Approximate values: calculated results with some random noise added.

System: nickel in rhodium at 450 K; functional: approximate r²SCAN; grain boundary segregation free energy: -0.3 eV.
The predicted upper limit on E_mig for 3D diffusion for Pd migration by the interstitial mechanism in ZnO (P63mc, wurtzite, charge +1, unpaired electrons: 1), using approximate r²SCAN, is about 0.69 eV.
For a system consisting of the TiPt8–4H-SiC(0001) interface (remark: this method failed its lab check), the approximate r2SCAN with HSE06 band edges hole barrier height is 1.51 eV.
If you need the metastable (-/2-) charge transition level above the VBM for N on O's site next to N on O's site in rhombohedral LaAlO3 (R-3c), approximate r²SCAN gives about 2.1 eV.
This section concerns the monoclinic lutetium niobate (010)/orthorhombic bismuth vanadate (010) interface, whose ΔEc (LuNbO4 relative to BiVO4) in approximate r2SCAN+rVV10 with HSE06 band edges is about 1.12 eV.
The approximate r2SCAN+rVV10 with HSE06 band edges result for the ΔEc (Ge2ON2 relative to SiO2) of Cmc21 Ge2ON2(100) on I-42d SiO2(101) is about -2.35 eV.
For the work of separation per unit area for R-3 NaBiO3(0001) on F-43m AlAs(110), the approximate r2SCAN+rVV10 value is about 1.43 J/m2.
Within the approximate r2SCAN+rVV10 with HSE06 band edges approximation, the ΔEv (Li2O relative to BP) for the antifluorite lithium oxide (111)/cubic boron phosphide (111)B interface takes the value -2.48 eV.
The table lists the approximate r²SCAN vacancy–solute binding energy (positive values indicate attraction) for Ta migration by the vacancy mechanism in Ni (Fm-3m, fcc, on Ni's site, paired with a vacancy of Ni) as about 0.17 eV.
The predicted ΔEm ([0 0 1] direction) for Hf_i migration in orthorhombic disilicon dinitride oxide (Cmc21, no. 36, charge state +2, unpaired electrons: 2), using approximate r²SCAN, is about 1.63 eV.
The E_bind (neutral pair from neutral constituents, positive if bound) that approximate HSE assigns to the Hf_In–H_i center in bixbyite indium oxide is -0.61 eV.
Result for the Fe_Ga–In_Ga center in beta-gallium oxide (C2/m, no. 12), approximate r²SCAN level, E_bind (Fe_Ga⁰ + In_Ga⁰ ⇌ (Fe_Ga–In_Ga)⁰, positive if bound): about 0.38 eV.
Note that the approximate HSE metastable (6+/5+) charge transition level below the CBM for the As_Ge–N_O center in tetragonal germanium dioxide (remark: As_Ge–N_O(+6) may not be converged; the host may rearrange around As_Ge–N_O(+6)) is 3.67 eV.
If you need the energy of segregation per defect for the C-doped Ru (10-11) grain boundary (dopant at interstitial position 3, cell enlarged 2-fold), approximate r2SCAN (Ansatz, on a learned potential's structure, coarse mesh) gives about -0.6 eV.
The approximate r2SCAN+rVV10 with HSE06 band edges result for the ΔEv (MgAl2S4 relative to SnSe2) of SnSe2 on MgAl2S4 (remark: this method failed a lab check: barrier for holes) is about 0.81 eV.
System: the PtSTe/platinum ditelluride vdW heterojunction (remark: this method failed a lab check: barrier for holes); functional: approximate r2SCAN+rVV10 with HSE06 band edges; ΔEv (PtTe2 relative to PtSTe): 0.86 eV.
